Estimated by a model fitted to DFT

Formula  Symmetry  Case  Method  Binding energy (positive if they attract) (Sc_Hf(-1) + vanadium_i(+1) → Sc_Hf–vanadium_i(0)) [eV]
monoclinic HfO2  No. 14  complex of Sc incorporated on the Hf sublattice and a vanadium interstitial  ML-estimated HSE06  0.58